Surrogate-model predictions

α-Al2O3 [R-3c], W on Al's site next to interstitial vanadium (V, which isn't a vacancy) by ML-predicted HSE06 → pairing energy (positive = bound) for (W_Al–vanadium_i)⁺² formed from W_Al⁺¹ + vanadium_i⁺¹ 0.7 eV
4H-SiC [P63mc], B on Si's site next to Se on Si's site by estimated HSE06 → pairing energy (positive = bound) for (B_Si–Se_Si)⁺¹ formed from B_Si⁻¹ + Se_Si⁺² 1.07 eV
monoclinic hafnium(IV) oxide, N_i-As_Hf associate by surrogate HSE06 → pairing energy (positive = bound) for EF at midgap 1.36 eV
diamond cubic Si [Fd-3m], P on Si's site next to interstitial Si by ML-HSE06 → pairing energy (positive = bound) for (P_Si–Si_i)⁻¹ formed from P_Si⁺¹ + Si_i⁻¹ + e⁻ 1.51 eV
wurtzite zinc monoxide [P63mc], N_i-P_Zn associate by ML-HSE06 → pairing energy (positive = bound) for (P_Zn–N_i)⁰ formed from P_Zn⁺¹ + N_i⁻¹ 1.83 eV
wurtzite AlN [P63mc], Na on Al's site next to Sn on Al's site by ML-predicted HSE06 → pairing energy (positive = bound) for EF at the VBM -0.13 eV
beta-trisilicon tetranitride, Te_N-Si_N associate by ML-HSE06 → pairing energy (positive = bound) for (Si_N–Te_N)⁰ formed from Si_N⁻¹ + Te_N⁺¹ 1.06 eV
wurtzite gallium mononitride [P63mc], Ga_i-F_i associate by ML-predicted HSE06 → pairing energy (positive = bound) for (F_i–Ga_i)⁺² formed from F_i⁻¹ + Ga_i⁺³ 2.25 eV
cuprite (red copper oxide), Te_O-Be_Cu associate by ML-estimated HSE06 → pairing energy (positive = bound) for (Be_Cu–Te_O)⁻¹ formed from Be_Cu⁻¹ + Te_O⁰ 0.74 eV
baddeleyite (zirconium(IV) oxide), S_O-F_O associate by surrogate HSE06 → pairing energy (positive = bound) for (F_O–S_O)⁰ formed from F_O⁰ + S_O⁰ 0.32 eV
zinc-blende gallium monoarsenide [F-43m], K_i-K_i associate by ML-HSE06 → pairing energy (positive = bound) for EF at the CBM -0.18 eV
cubic indium monophosphide [F-43m], In_i-Ga_In associate by ML-predicted HSE06 → pairing energy (positive = bound) for (Ga_In–In_i)⁺³ formed from Ga_In⁰ + In_i⁺³ 0.29 eV